Values estimated by a neural network for real and hypothetical materials

With ML-r2SCAN+rVV10 with HSE06 band edges, we obtain for Ru(0001) deposited on ZnO(11−20) an electron barrier of 0.18 eV.
With ML-r2SCAN, we obtain for the (0001) surface of La7ScO12 (R-3) an ionization energy of 4.47 eV.
With ML-r2SCAN, we obtain for non-crystalline WTeS (atomic ratio W:Te:S = 25:24:51) (remark: a learned potential made the glass) a static dielectric constant of 14.5.
With ML-HSE06, we obtain for CsNiPO<sub>4</sub>·6H<sub>2</sub>O(111) (#216) (from the bulk band edges) an ionization energy of 6.40 eV.
With ML-r2SCAN, we obtain for SrNi<sub>4</sub>In<sub>2</sub> (#140) a shear modulus of 35.1 GPa.
With ML-r2SCAN, we obtain for non-crystalline Sr–O–N (54.8 at.% Sr, 26.2 at.% O and 19 at.% N) (remark: a learned potential made the glass) a static dielectric constant of 15.9.
Calculations on PdPb2 on AlGaAs2(001) with ML-r2SCAN with HSE06 band edges (remark: this method failed a lab check) yield an electron barrier of 1.09 eV.
With ML-r2SCAN+rVV10 with HSE06 band edges, we obtain for Ni(111)/phosphorene monolayer (remark: this method failed a lab check) an electron barrier of 0.57 eV.
Calculations on the (100) surface of Li2Cu4P6O18·2H2O (P-1) (from the bulk band edges) with ML-HSE06 yield an ionization energy of 8.00 eV.
Calculations on Be on the Al site in CuBe<sub>2</sub>AlTe<sub>4</sub> (#31) (defect formation energy minimized over growth conditions) with ML-r2SCAN+rVV10 with HSE06 band edges (remark: further charges may be stable) yield a formation energy with Fermi level in mid gap of -0.55 eV.
Calculations on K<sub>3</sub>Ce<sub>2</sub>PaS<sub>6</sub> (#12) with ML-r2SCAN+rVV10 yield an estimated band gap of 0.00 eV.
Calculations on ordered Ge<sub>0.125</sub>Si<sub>0.875</sub> (#215) with ML-r2SCAN yield a hole mass of 0.317 m_e.
With ML-r2SCAN, we obtain for BaCu<sub>2</sub>HfS<sub>4</sub> (#23) a hole mass of 0.68 m_e.
Calculations on Ca3Au5Zr2O10 (C2/m) with ML-r2SCAN yield a bulk modulus of 112 GPa.
Calculations on Si0.71875Ge0.28125/In0.125Al0.5Ga0.375As on Ge(001) with ML-HSE06+SOC (remark: this method failed a lab check) yield a hole barrier from the first layer into the second of 0.32 eV.
Calculations on Be<sub>3</sub>Cu<sub>4</sub>Si<sub>3</sub>O<sub>12</sub>S (#218) with ML-r2SCAN+U and HSE06 yield an electronic permittivity of 3.09.